# Estimates from a network trained on simulations for known or invented materials

* BaMg2BiSb (P3m1): ML-r²SCAN+rVV10 shifted to the HSE06 gap index of refraction for c-polarized light (589 nm) 4.09
* K2LiVS4 (Fddd): ML-r²SCAN+rVV10 shifted to the HSE06 gap index of refraction for c-polarized light (589 nm) 2.32
* TlCu4Rh3F20 (P-3c1): ML-r²SCAN+U shifted to the HSE06 gap index of refraction for c-polarized light (589 nm) 1.93
* tetragonal TlLiMnSe2 (I-4m2): ML-r²SCAN+rVV10 shifted to the HSE06 gap index of refraction for c-polarized light (589 nm) 2.88
* rhombohedral NaRb2Al3F12 (R-3m): ML-r²SCAN shifted to the HSE06 gap + SOC index of refraction for c-polarized light (589 nm) 1.38
* rhombohedral RaNi2Ta2O8 (R-3): ML-r²SCAN+U shifted to the HSE06 gap index of refraction for c-polarized light (589 nm) 1.97
* tetragonal NaFeZn2O4 (I-4): ML-r²SCAN shifted to the HSE06 gap index of refraction for c-polarized light (589 nm) 1.97
* rhombohedral TmBiF6 (R-3): ML-r²SCAN shifted to the HSE06 gap index of refraction for c-polarized light (589 nm) 1.58
* Cs2PdBi2 (Ibam): ML-r²SCAN shifted to the HSE06 gap + SOC index of refraction for c-polarized light (589 nm) 2.87
* orthorhombic K2P2S6 (Immm): ML-r²SCAN+rVV10 shifted to the HSE06 gap index of refraction for c-polarized light (589 nm) 2.27
* BaLaCoRuO6 (R3): ML-r²SCAN+U shifted to the HSE06 gap index of refraction for c-polarized light (589 nm) 2.78
* rhombohedral Cs6SrI8 (R-3): ML-r²SCAN+rVV10 shifted to the HSE06 gap index of refraction for c-polarized light (589 nm) 1.79